Rough figures, taken from calculations and perturbed at random.

Entry for CaI2 on InOBr: approximate r2SCAN+rVV10 with HSE06 band edges conduction band discontinuity ΔEc (positive if higher in CaI₂) = about 2.2 eV.
Density functional theory with approximate r2SCAN with HSE06 band edges puts the p-type barrier height for ErSb on InP(001) (remark: this method failed a lab check: a barrier's change between two contacts on one III–V crystal; this method failed a lab check: a barrier's change between two nitrides or other such compounds on Si or Ge; 4f levels left out) at about 0.9 eV.
The valence band discontinuity ΔEv (positive if higher in Li₃TaO₄) obtained with approximate r2SCAN+rVV10 with HSE06 band edges for the monoclinic Li₃TaO₄(001)/layered hexagonal MgMoN₂(101̄2) interface is -3.47 eV.
For the impurity-induced band-offset change (Ge minus Si) of Pb in place of Ge or Si at the interface of Ge on Si(111) (1.95×10¹⁴ per cm²), approximate r²SCAN yields -0.03 eV.
The segregation energy relative to the bulk obtained with approximate HSE06 with spin–orbit coupling for a substitutional aluminum impurity at the a-Ti₀.₅₀(Si,Ge)0.50-on-Si₀.₅Ge₀.₅ contact (sample 13, atomic plane 1, Si site 1, first shell of 2 Ge and 2 Si) is -0.59 eV.
With the approximate r2SCAN+rVV10 with HSE06 band edges functional, the valence band discontinuity ΔEv (positive if higher in Mo₀.₇₅W₀.₂₅S₂) for a MoSTe/Mo₀.₇₅W₀.₂₅S₂ van der Waals heterostructure (remark: this method failed a lab check: barrier for holes) works out to about -1.0 eV.
